These notes report only estimates from a machine-learned model of what the named methods would give, not calculations or measurements. Some random noise has been added.

ML-predicted r2SCAN predicts the dopant segregation energy for the N_i defect at the junction of NiB (relaxed from COD 9008947) and Ge (110) (remark: an idealized interface) to be -1.5 eV.
We consider Au on Ge's site next to Pd on Ge's site in diamond-cubic Ge (Fd-3m), for which the ML-predicted HSE06 binding energy (positive if they attract) (between neutral defects) is 0.5 eV.
The entry for the C_Ge–Hf_i pair in α-germanium records the ML-predicted HSE06 pair binding energy (neutral pair from neutral constituents, energy cost of separating the pair) as 1.4 eV.
For the Cu (111)/ε-TaN-type TaN (112̄0) stack with an amount of B equivalent to 0.13 ML between the layers (remark: not checked against measurements), the relaxed adhesion energy (work per area to split the interface, minimized over which surface keeps the impurity) at the ML-predicted r2SCAN level of theory is about 1.97 J m-2.
For a system consisting of a dopant-vacancy complex of composition ZnV in Si after capturing an extra C atom between lattice sites, the ML-predicted HSE06 capture energy (drop in energy on adding one neutral interstitial to the neutral cluster) is 5.5 eV.
We consider a Ca vacancy defect next to interstitial Al in cubic CaF2, for which the ML-predicted HSE06 binding energy for neutral pair from neutral constituents (positive if bound) is about 11.7 eV.
Evaluating the solute segregation energy (energy with the dopant at its preferred interface site less that with it in the semiconductor) for an interface between Mo₃Si (A15) and Si (110) containing substitutional Sn (remark: an idealized interface) with ML-predicted r2SCAN gives -0.50 eV.
The short answer is that the ML-predicted HSE06 trap binding energy (last interstitial only, all species neutral, positive if trapped) for the complex formed when the Li interstitial joins the Se4V cluster in elemental silicon-I is 1.5 eV.
Density functional theory with ML-predicted r2SCAN puts the relaxed interfacial work of separation for the interface between Ru (0001) and PdCoO₂ (011̄2) containing 7.3e14 B atoms per square centimetre (remark: not checked against measurements) at 2.21 J m-2.
Here the E$_{bind}$ (neutral pair from neutral constituents, positive if bound) for S on Se's site next to Sr on Zn's site in zinc-blende ZnSe (F-43m) is given by ML-predicted HSE06 as 0.8 eV.
We report the ML-predicted HSE06 E_bind (positive if bound) for neutral defects for Bi on O's site next to P on Si's site in α-quartz SiO2 (P3221) as 4.1 eV.
